Rb$_{6}$Mn$_{3}$Br$_{14}$ [P3] by ML-r²SCAN+U => bulk modulus K 11.7 GPa
Cs4VSe4 [P42/nmc] by ML-r2SCAN => bulk modulus K 15.4 GPa
LaHfFe$_{2}$ [P4/mbm] by ML-r2SCAN => bulk modulus K 69 GPa
BaCu$_{2}$SiSe$_{4}$ [I222] by ML-r²SCAN+rVV10 => bulk modulus K 38.6 GPa
Zr$_{3}$Al [Pm$\bar{3}$n] by ML-r2SCAN => bulk modulus K 100 GPa
HfTa$_{3}$Ni$_{3}$Al$_{5}$ [Cm] by ML-r2SCAN => bulk modulus K 179 GPa
Sc$_{4}$P$_{3}$IrPd$_{14}$ [R$\bar{3}$m] by ML-r2SCAN => bulk modulus K 165 GPa
CoRuP$_{2}$ [P2$_{1}$/m] by ML-PBEsol => bulk modulus K 217 GPa
BaNi(CO$_{3}$)$_{2}$ [R$\bar{3}$] by ML-r²SCAN+U => bulk modulus K 85 GPa
Si$_{2}$MoWO$_{10}$ [P4/n] by ML-r²SCAN+U+rVV10 => bulk modulus K 53 GPa
Zn$_{2}$NbSn [Fm$\bar{3}$m] by ML-PBEsol => bulk modulus K 123 GPa
Cs$_{4}$Nb$_{4}$Al$_{2}$Bi$_{4}$O$_{21}$ [Pmc2$_{1}$] by ML-r2SCAN => bulk modulus K 67 GPa
KPd$_{3}$As [P6/mmm] by ML-r2SCAN => bulk modulus K 75 GPa
CsSb$_{2}$ [R$\bar{3}$m] by ML-r²SCAN+rVV10 => bulk modulus K 17.9 GPa
Ag$_{3}$PdGaO$_{4}$ [P$\bar{3}$m1] by ML-r2SCAN => bulk modulus K 140 GPa
MgLaAlZn [F-43m] by ML-r2SCAN => bulk modulus K 56 GPa
K$_{2}$La$_{2}$P$_{9}$O$_{4}$ [P$\bar{3}$m1] by ML-r²SCAN+rVV10 => bulk modulus K 41.6 GPa
NiCuP$_{4}$O$_{12}$ [C2/c] by ML-r2SCAN => bulk modulus K 64 GPa
La$_{2}$SCl$_{4}$ [C2/c] by ML-r²SCAN+rVV10 => bulk modulus K 51.1 GPa
Ca$_{3}$Sn$_{2}$SO$_{10}$ [Pnma] by ML-r²SCAN+rVV10 => bulk modulus K 136 GPa
Ba2Mg3GaZn4 [P-4m2] by ML-r2SCAN => bulk modulus K 37.1 GPa
Ra$_{7}$PbRu$_{16}$N$_{48}$ [P$\bar{3}$1m] by ML-r2SCAN => bulk modulus K 96 GPa
C$_{2}$H$_{6}$Cl$_{3}$O$_{2}$Ta [P$\bar{1}$] by ML-r²SCAN+rVV10 => bulk modulus K 12.6 GPa
WCr3C3N [P-6m2] by ML-r²SCAN+rVV10 => bulk modulus K 366 GPa